Learned estimates of DFT results for known or invented materials:

compound  symmetry  case  theory  remark  result
Pbcm PbO (100) deposited on Fdd2 TiP₂S₆ (110)  -  -  ML-r2SCAN+rVV10 with HSE06 band edges  -  valence offset (film less substrate) 1.36 eV
Hg4SeS3  C2  S migration by the interstitial mechanism, charge: 2, path: the easiest  ML-r2SCAN+rVV10 on a learned potential's paths  -  migration barrier 0.50 eV
Ti deposited on 6H-SiC (0001̄)  -  -  ML-r2SCAN with HSE06 band edges  this method failed a lab check  electron barrier 0.44 eV
Zr2Rh3Pd  Cmmm  -  ML-r²SCAN  -  bulk modulus 201 GPa
film of Pmmn Ag₃Sn (001) on P6₃/mmc Ti₂AlC (0001)  -  -  ML-r2SCAN+rVV10  this method failed a lab check  work of separation 3.32 J/m²
amorphous gallium tantalum oxynitride (Ga₀.₉₄Ta₀.₀₆O₁.₁₇₄N₀.₂₅₈)  -  -  an ML model of a learned potential  -  density 4.68 g/cm³
BaSnO₃/La₀.₅Bi₀.₅LuO₃ heterostructure grown on BaGeO₃(001)  -  -  an ML model of a dielectric-dependent hybrid+SOC  this method failed a lab check  hole barrier from the first layer into the second -1.86 eV
Hf₃ZrSc₃Fe₂  F4̄3m  -  ML-r²SCAN  -  phonon-limited resistivity at 300 K 130 μΩ cm
NbB2 on CdZnTe2(110)  -  -  ML-r2SCAN with HSE06 band edges  this method failed a lab check  electron barrier 0.48 eV
Li4ScHf2N5  P1  -  ML-r2SCANh  -  static permittivity 27.9
Al₀.₆₈₇₅Ga₀.₃₁₂₅P/Cd₀.₃₇₅Mg₀.₆₂₅S heterostructure grown on ZnSe(110)  -  -  ML-HSE06+SOC  this method failed a lab check  electron barrier from the first layer into the second -0.12 eV
amorphous Fe₀.₈P₀.₀₉Co₀.₀₆B₀.₀₅  -  -  ML-r²SCAN  a learned potential made the glass  density 7.39 g/cm³